Calculated results with some random noise added

Q: What does approximate HSE06 give for a vacancy left by a missing O atom as a nearest neighbour of Mg substituting for Hf in monoclinic HfO2?
A: The E_B (neutral) is 6.8 eV.